Rough figures, taken from calculations and perturbed at random

Compound	Symmetry	System	Method	Remark	Result
wurtzite AlN	-	Ge replacing an Al atom next to a vacant N site	approximate HSE06	-	+1/0 level, VBM-referenced 3.43 eV
monoclinic ZrO2	-	complex of aluminum at a zirconium site and substitutional aluminum on the zirconium sublattice	approximate HSE06	-	0/-2 thermodynamic level (from VBM) 1.53 eV
4H-SiC	P63mc	P on Si's site next to a vacancy of C	approximate HSE06	-	ε(+1/0) − E_V 2.39 eV
β-Ga2O3	-	Ga monovacancy next to a single H interstitial	approximate HSE06	v_Ga–H_i(+2) can rearrange into a lower defect; the host may rearrange around v_Ga–H_i(+2); the host may rearrange around v_Ga–H_i(+1); v_Ga–H_i can rearrange into a lower defect	thermodynamic +2/+1 level above the valence band 1.29 eV
polar orthorhombic HfO2	Pca21	Al_Hf substitution	approximate HSE06	the host may rearrange around Al_Hf(+1)	ε(+1/0) − E_V 0.13 eV
theta-Al2O3	-	vacant Al site	approximate HSE06	-	transition level above valence band (-1/-2) 1.37 eV
alpha-quartz SiO2	P3221	Al substituting for Si	approximate HSE06	-	position of the 0/-1 level above the VBM 1.1 eV
hafnon, HfSiO4	-	N on the O site	approximate HSE06	-	position of the 0/-1 level above the VBM 2.28 eV